Properties predicted by machine learning for real and hypothetical materials (not first-principles results)

a-TiZrPbOx (Ti:Zr:Pb = 69:20:11) / ML-r2SCAN+rVV10 (remark: a learned potential made the glass) / energy of formation ΔE_f: -3.24 eV per atom
NaAu(IO3)4 (P1), hydrogen in an interstitial position / ML-DD-RSH-CAM (remark: further charges may be stable) / transition level ε(0/−1) measured from the VBM: 3.95 eV
Mg3CO4 (P2/c) / ML-r2SCAN meta-GGA / estimated VBM–CBM gap: 4.12 eV
amorphous Si70La30 oxynitride with 34% N / ML-r2SCAN meta-GGA (remark: a learned potential made the glass) / per-atom formation energy: -2.49 eV per atom
CaMg2AsN (P4/mmm) / ML-r2SCAN+rVV10 / shear modulus: 74 GPa
a-La–As–Se (6 at.% La, 27 at.% As and 67 at.% Se) / an ML model of a learned potential / mass per unit volume: 4.43 g/cm³
Sr6Ta7N14 (P-1) / ML-r2SCAN meta-GGA / bulk modulus: 155 GPa
Ba5Zn3 (P4/ncc), (001) surface / ML-DFT (PBEsol) / surface energy: 0.42 J m⁻²
Ca2MgVO4 (P-1) / ML-HSEsol / formation energy from the elements: -2.84 eV per atom
orthorhombic Sr3As4(010)/hexagonal CdSe(11-20), lattice match 2 / ML-r2SCAN+rVV10 with HSE06 band edges / valence band step from CdSe to Sr3As4: 1.03 eV
interface of KSbO3 with SrZrO3, (001) orientation, at the in-plane lattice constant of NaTaO3 / an ML model of a dielectric-dependent hybrid with spin–orbit coupling (remark: this method failed a lab check) / valence band step from SrZrO3 to KSbO3: -0.24 eV
Ge4SiO4TeSe5 (P-4) / ML-r2SCAN meta-GGA / static ε_r: 5.89